Learned estimates of DFT results for materials that may not exist (not calculations):

In0.125Al0.875As0.0625P0.9375/In0.75Ga0.25As on InP(001) | ML-HSE06 with spin–orbit coupling (remark: this method failed a lab check) | valence-band edge of In0.125Al0.875As0.0625P0.9375 above that of In0.75Ga0.25As: -0.6 eV
In0.1875Al0.8125N/Al0.75Ga0.25N on GaN(0001) | ML-HSE06 with spin–orbit coupling (remark: this method failed a lab check) | valence-band edge of In0.1875Al0.8125N above that of Al0.75Ga0.25N: 0.1 eV
AlGaP (Al content 81.25%)/In0.25Al0.625Ga0.125P, pseudomorphic on GaAs(001) | ML-HSE06 with spin–orbit coupling (remark: this method failed a lab check) | valence-band edge of Al0.8125Ga0.1875P above that of In0.25Al0.625Ga0.125P: 0.0 eV
InAs/In0.4375Al0.1875Ga0.375As, pseudomorphic on In0.75Al0.25As(001) | ML-HSE06 with spin–orbit coupling (remark: this method failed a lab check) | valence-band edge of InAs above that of In0.4375Al0.1875Ga0.375As: 0.1 eV
Ge/Zn0.1875Mg0.8125S0.875Se0.125, pseudomorphic on GaAs(110) | ML-HSE06 with spin–orbit coupling (remark: this method failed a lab check) | valence-band edge of Ge above that of Zn0.1875Mg0.8125S0.875Se0.125: 2.5 eV
GaAs/Al0.625Ga0.375As0.8125Sb0.1875, pseudomorphic on Al0.0625Ga0.9375As(110) | ML-HSE06 with spin–orbit coupling (remark: this method failed a lab check) | valence-band edge of GaAs above that of Al0.625Ga0.375As0.8125Sb0.1875: 0.0 eV
InGaAs (In content 62.5%)/In0.625Al0.375As0.875Sb0.125, pseudomorphic on InAs(001) | ML-HSE06 with spin–orbit coupling (remark: this method failed a lab check) | valence-band edge of In0.625Ga0.375As above that of In0.625Al0.375As0.875Sb0.125: 0.1 eV
GaAs/SiSn (Sn content 12.5%), pseudomorphic on In0.125Ga0.875As(001) | ML-HSE06 with spin–orbit coupling (remark: this method failed a lab check) | valence-band edge of GaAs above that of Si0.875Sn0.125: -0.1 eV
MgSSe (Se content 62.5%)/InP, pseudomorphic on InP(001) | ML-HSE06 with spin–orbit coupling (remark: this method failed a lab check) | valence-band edge of MgS0.375Se0.625 above that of InP: -1.4 eV
AlAsSb (Sb content 56.25%)/InAlAs (In content 56.25%), pseudomorphic on GaSb(001) | ML-HSE06 with spin–orbit coupling (remark: this method failed a lab check) | valence-band edge of AlAs0.4375Sb0.5625 above that of In0.5625Al0.4375As: 0.1 eV
Si0.125Ge0.875/Si0.875Ge0.125 on InSb(001) | ML-HSE06 with spin–orbit coupling (remark: this method failed a lab check) | valence-band edge of Si0.125Ge0.875 above that of Si0.875Ge0.125: 0.3 eV
Ge/GaPSb (Sb content 31.25%), pseudomorphic on Ge(001) | ML-HSE06 with spin–orbit coupling (remark: this method failed a lab check) | valence-band edge of Ge above that of GaP0.6875Sb0.3125: 0.4 eV
In0.4375Ga0.5625As/Al0.375Ga0.625As0.0625P0.9375 on GaAs(001) | ML-HSE06 with spin–orbit coupling (remark: this method failed a lab check) | valence-band edge of In0.4375Ga0.5625As above that of Al0.375Ga0.625As0.0625P0.9375: 0.6 eV
In0.3125Al0.6875As0.1875P0.8125/GaAsP (P content 18.75%), pseudomorphic on AlAs0.36P0.64(001) | ML-HSE06 with spin–orbit coupling (remark: this method failed a lab check) | valence-band edge of In0.3125Al0.6875As0.1875P0.8125 above that of GaAs0.8125P0.1875: -0.7 eV
In0.9375Al0.0625As0.375P0.625/InGaAs (In content 56.25%), pseudomorphic on InP(001) | ML-HSE06 with spin–orbit coupling (remark: this method failed a lab check) | valence-band edge of In0.9375Al0.0625As0.375P0.625 above that of In0.5625Ga0.4375As: -0.3 eV
Hg0.5Zn0.5Te/CdSe0.375Te0.625 on Hg0.25Mg0.75Te(001) | ML-HSE06 with spin–orbit coupling (remark: this method failed a lab check) | valence-band edge of Hg0.5Zn0.5Te above that of CdSe0.375Te0.625: 0.4 eV
InAlP (In content 93.75%)/In0.6875Al0.1875Ga0.125As, pseudomorphic on InP(001) | ML-HSE06 with spin–orbit coupling (remark: this method failed a lab check) | valence-band edge of In0.9375Al0.0625P above that of In0.6875Al0.1875Ga0.125As: -0.4 eV
ZnSe/In0.5Al0.5P0.4375Sb0.5625, pseudomorphic on AlSb(001) | ML-HSE06 with spin–orbit coupling (remark: this method failed a lab check) | valence-band edge of ZnSe above that of In0.5Al0.5P0.4375Sb0.5625: -0.7 eV
HgCdTe (Hg content 68.75%)/Zn0.5Cd0.3125Mg0.1875Te, pseudomorphic on Zn0.125Cd0.875Te(001) | ML-HSE06 with spin–orbit coupling (remark: this method failed a lab check) | valence-band edge of Hg0.6875Cd0.3125Te above that of Zn0.5Cd0.3125Mg0.1875Te: 0.4 eV
AlGaAs (Al content 43.75%)/In0.0625Al0.6875Ga0.25As0.0625P0.75Sb0.1875, pseudomorphic on In0.5625Ga0.4375P(110) | ML-HSE06 with spin–orbit coupling (remark: this method failed a lab check) | valence-band edge of Al0.4375Ga0.5625As above that of In0.0625Al0.6875Ga0.25As0.0625P0.75Sb0.1875: 0.1 eV
Cd0.9375Mg0.0625S0.5625Te0.4375/InAsP (P content 31.25%), pseudomorphic on Al0.125Ga0.875Sb(001) | ML-HSE06 with spin–orbit coupling (remark: this method failed a lab check) | valence-band edge of Cd0.9375Mg0.0625S0.5625Te0.4375 above that of InAs0.6875P0.3125: -0.4 eV
GaP/Al0.6875Ga0.3125As0.1875P0.8125, pseudomorphic on GaAs(001) | ML-HSE06 with spin–orbit coupling (remark: this method failed a lab check) | valence-band edge of GaP above that of Al0.6875Ga0.3125As0.1875P0.8125: 0.4 eV
Si0.3125Ge0.65625Sn0.03125/InGaAs (In content 6.25%), pseudomorphic on In0.25Ga0.75As(001) | ML-HSE06 with spin–orbit coupling (remark: this method failed a lab check) | valence-band edge of Si0.3125Ge0.65625Sn0.03125 above that of In0.0625Ga0.9375As: 0.4 eV
ZnSTe (Te content 56.25%)/InAlP (In content 87.5%), pseudomorphic on GaAs(001) | ML-HSE06 with spin–orbit coupling (remark: this method failed a lab check) | valence-band edge of ZnS0.4375Te0.5625 above that of In0.875Al0.125P: 0.2 eV
GaAs/In0.125Al0.3125Ga0.5625As0.5625P0.4375, pseudomorphic on GaAs(001) | ML-HSE06 with spin–orbit coupling (remark: this method failed a lab check) | valence-band edge of GaAs above that of In0.125Al0.3125Ga0.5625As0.5625P0.4375: 0.3 eV
In0.3125Ga0.6875As0.125P0.875/In0.6875Al0.3125As0.4375P0.5625, pseudomorphic on InAs(001) | ML-HSE06 with spin–orbit coupling (remark: this method failed a lab check) | valence-band edge of In0.3125Ga0.6875As0.125P0.875 above that of In0.6875Al0.3125As0.4375P0.5625: 0.3 eV
In0.25Ga0.75As0.375P0.625/InAlAs (In content 81.25%), pseudomorphic on Al0.4375Ga0.5625P(001) | ML-HSE06 with spin–orbit coupling (remark: this method failed a lab check) | valence-band edge of In0.25Ga0.75As0.375P0.625 above that of In0.8125Al0.1875As: -0.5 eV
InGaAs (In content 93.75%)/InP, pseudomorphic on GaSb(110) | ML-HSE06 with spin–orbit coupling (remark: this method failed a lab check) | valence-band edge of In0.9375Ga0.0625As above that of InP: 0.3 eV
AlAsP (P content 25%)/InP, pseudomorphic on GaAs(001) | ML-HSE06 with spin–orbit coupling (remark: this method failed a lab check) | valence-band edge of AlAs0.75P0.25 above that of InP: -0.3 eV
ZnO/Al0.3125Ga0.6875N on Mg0.25Zn0.75O(0001) | ML-HSE06 with spin–orbit coupling (remark: this method failed a lab check) | valence-band edge of ZnO above that of Al0.3125Ga0.6875N: 0.2 eV
GaAs0.6875Sb0.3125/Al0.25Ga0.75Sb on GaSb(001) | ML-HSE06 with spin–orbit coupling (remark: this method failed a lab check) | valence-band edge of GaAs0.6875Sb0.3125 above that of Al0.25Ga0.75Sb: 0.0 eV
ZnCdSe (Zn content 68.75%)/GaAs, pseudomorphic on Zn0.75Cd0.25Se(001) | ML-HSE06 with spin–orbit coupling (remark: this method failed a lab check) | valence-band edge of Zn0.6875Cd0.3125Se above that of GaAs: -0.9 eV